All results below come from a machine-learned surrogate that estimates what the named method would give; none is a calculation or measurement. Some random noise has been added.

The value we adopt for the surrogate HSE06 interstitial detachment energy (cost of moving the added interstitial far from the cluster, all species neutral) of interstitial hydrogen trapped by the Al2V cluster in diamond cubic Si (Fd-3m) is about 2.2 eV.
Going by surrogate HSE06, the binding energy for neutral pair from neutral constituents (energy released on pairing) for a pair made of an Al interstitial and a Co interstitial (Alᵢ–Coᵢ) in diamond cubic silicon should be 1.50 eV.
Surrogate r2SCAN | the fluorine interstitial at the junction of SrSi (relaxed from COD 1538529) and Si (110) (remark: an idealized interface) | segregation energy (best interface site versus semiconductor bulk, negative values favour pile-up) | -2.9 eV
Within the surrogate r2SCAN approximation, the best-site segregation energy (interface minus semiconductor interior) for magnesium on the Si sublattice at the ZrOs/Si (001) interface (remark: an idealized interface) takes the value -2.9 eV.
The entry for an overlayer of Pb (001) on RhSi (110) (FeSi type) with 8.6 atoms of chlorine per square nanometre at the buried interface (remark: not checked against measurements) records the surrogate r2SCAN impurity-modified work of separation as about 0.3 J m⁻².
For a complex of yttrium at the silicon position and palladium at the silicon position (Y(Si)–Pd(Si)) in zinc blende Si₀.₅Ge₀.₅ (#216, an ordered alloy), we find the surrogate HSE06 association energy (> 0 is attractive) for neutral defects to be 1.1 eV.
Using surrogate HSE06, we find that the complex binding energy (> 0 is attractive) for neutral pair from neutral constituents for the (Ge_W + Cu_W) complex in 2H-tungsten diselenide is 0.5 eV.
Note on the Ag (111)/YF₃ (001) (β-YF3 type) boundary decorated with sulfur at a dose of 1.1e15 cm^-2 (remark: this method failed a lab check: a work of adhesion's change between two substrates): work of separation (relaxed separated slabs minus the joined interface, per unit area, with the impurity on its preferred side) with surrogate r2SCAN+rVV10 is 0.5 J m⁻².
The predicted incremental interstitial binding energy for the zirconium interstitial attached to the vacancy-centred As3V cluster in Ge (remark: all defects neutral), using surrogate HSE06, is about 2.2 eV.
